Compound; Theory; Remark; Work of adhesion Wad for rigid separation [J m⁻²]
crystalline NbVN2 electrode on amorphous Al2O3, with 7 interfacial O atoms per nm²; ML-r²SCAN; a learned potential made the glass; 3.2
Pt3Bi electrode on amorphous ZrO2; ML-r²SCAN; a learned potential made the glass; 0.5
largely disordered Zn3Nb electrode on amorphous ZrO2; ML-r²SCAN; a learned potential made the glass; 2.2
largely disordered Zr3Ru on amorphous Al2O3 with 2 O/nm² between them; ML-r²SCAN; a learned potential made the glass; 3.6
Sc3Ru electrode on amorphous HfO2; ML-r²SCAN; a learned potential made the glass; 3.7
Mg3Au electrode on amorphous SiO2; ML-r²SCAN; a learned potential made the glass; 1.2
crystalline Pd3Ir on amorphous HfSiO4 with 4.5 O/nm² between them; ML-r²SCAN; a learned potential made the glass; 1.1
ZrSi on amorphous HfSiO4; ML-r²SCAN; a learned potential made the glass; 1.6
Ru3Nb electrode on amorphous HfO2; ML-r²SCAN; a learned potential made the glass; 2.4
largely disordered VZr electrode on amorphous ZrO2, with 7 interfacial O atoms per nm²; ML-r²SCAN; a learned potential made the glass; 3.4
Bi3Ag electrode on amorphous HfO2; ML-r²SCAN; a learned potential made the glass; 0.2
crystalline Nb3TaC4 electrode on amorphous Al2O3, with 4.5 interfacial O atoms per nm²; ML-r²SCAN; a learned potential made the glass; 2.3
Tl3W electrode on amorphous HfO2; ML-r²SCAN; a learned potential made the glass; 0.4
largely disordered Mg3Nb electrode on amorphous HfSiO4, with 4.5 interfacial O atoms per nm²; ML-r²SCAN; a learned potential made the glass; 2.2
Ti3Tc on amorphous SiO2; ML-r²SCAN; a learned potential made the glass; 3.0
crystalline Zr3NbC4 electrode on amorphous HfO2, with 7 interfacial O atoms per nm²; ML-r²SCAN; a learned potential made the glass; 2.5